# Predictions of a model fitted to DFT for possibly hypothetical materials (not simulated directly)

- AgTlFe2Br8 (No. 12): ML-r2SCAN+U+rVV10 shifted to the HSE06 gap Abbe value 5.75
- scandium pyrogermanate (Sc2Ge2O7) (No. 12): ML-r2SCAN shifted to the HSE06 gap Abbe value 48.1
- LuSc2Fe3O9 (No. 19): ML-r2SCAN shifted to the HSE06 gap with spin–orbit coupling Abbe value 15.4
- KAgCeS3 (No. 63): ML-r2SCAN+rVV10 shifted to the HSE06 gap Abbe value 5.24
- (H3O)Am(HNO3)2 (P63mc): ML-r2SCAN+rVV10 shifted to the HSE06 gap Abbe value 37.9
- Mg6OCl11 (No. 38): ML-r2SCAN+U shifted to the HSE06 gap Abbe value 49.6
- Rb2(SH)Br (No. 11): ML-r2SCAN shifted to the HSE06 gap Abbe value 31.6
- boron trichloride (BCl3) (No. 12): ML-r2SCAN+rVV10 shifted to the HSE06 gap Abbe value 49.5
- SrZn3(SiO3)4 (No. 155): ML-r2SCAN shifted to the HSE06 gap Abbe value 70
- YMg3N3 (No. 62): ML-r2SCAN shifted to the HSE06 gap Abbe value 13.0
- C19H16ClP (No. 4): ML-r2SCAN+rVV10 shifted to the HSE06 gap Abbe value 16.3
- NaSrScSi2O7 (P21/m): ML-r2SCAN shifted to the HSE06 gap Abbe value 59.0
- NaSrIrH6 (No. 216): ML-r2SCAN shifted to the HSE06 gap Abbe value 32.9
- Cs2RbBi2Ta3O12 (No. 8): ML-r2SCAN+rVV10 shifted to the HSE06 gap Abbe value 27.1
- Na3MoO3N (No. 31): ML-r2SCAN shifted to the HSE06 gap Abbe value 25.4
- KSr2UO6 (No. 146): ML-r2SCAN shifted to the HSE06 gap Abbe value 30.5
- Zr4O5N2 (No. 1): ML-r2SCAN shifted to the HSE06 gap Abbe value 24.2
- Sr5AlV4B3O21 (No. 15): ML-r2SCAN shifted to the HSE06 gap Abbe value 31.9
- N10H10V (No. 14): ML-r2SCAN+rVV10 shifted to the HSE06 gap Abbe value 35.5
- Lu16H26Cu2N4O12 (No. 2): ML-r2SCAN+rVV10 shifted to the HSE06 gap Abbe value 20.1
- NaSc(BH4)4 (Ccc2): ML-r2SCAN shifted to the HSE06 gap Abbe value 41.1
- Mo2Bi(PO4)3 (No. 15): ML-r2SCAN+U shifted to the HSE06 gap Abbe value 20.4
- Gd2CoMnO6 (Pmn21): ML-r2SCAN+U shifted to the HSE06 gap Abbe value 8.7
- BiPO3 (No. 14): ML-r2SCAN shifted to the HSE06 gap with spin–orbit coupling Abbe value 12.9
- Na2Co2In12O21 (C2/c): ML-r2SCAN+U shifted to the HSE06 gap Abbe value 22.8
- NaGeP2S6 (Fdd2): ML-r2SCAN shifted to the HSE06 gap Abbe value 11.9
- ZnIn2SnO6 (No. 33): ML-r2SCAN+rVV10 shifted to the HSE06 gap Abbe value 24.6
- DyCo3O6 (Imma): ML-r2SCAN+U shifted to the HSE06 gap Abbe value 15.3
- FrNbF6 (No. 159): ML-r2SCAN shifted to the HSE06 gap Abbe value 59.2
- Pa2TaBi3O12 (C2/c): ML-r2SCAN shifted to the HSE06 gap Abbe value 24.4
- C16H32N2O9 (C2): ML-r2SCAN+rVV10 shifted to the HSE06 gap Abbe value 72
- SrCoF4 (No. 81): ML-r2SCAN+U shifted to the HSE06 gap Abbe value 78